Q: What does ML-r2SCAN+rVV10 give for C$_{30}$H$_{34}$Zn$_2$N$_4$O$_8$ (space group No. 2)?
A: The E$_f$ is -0.29 eV per atom.

Q: What does ML-r2SCAN give for CuGa$_2$Mg$_8$ (space group No. 176)?
A: The E$_f$ is -0.07 eV per atom.